Predictions of a model fitted to DFT.

## a-Si₆₉Ga₂₁As₁₀
ML-r2SCAN+D3 results
remark: a learned potential made the glass
formation energy per atom (ΔEf): -0.45 eV per atom

## Ba3Bi4 [Fdd2], Ba migration by the vacancy mechanism, path: the easiest
ML-HSE06 on a learned potential's paths results
activation barrier for hopping: 0.84 eV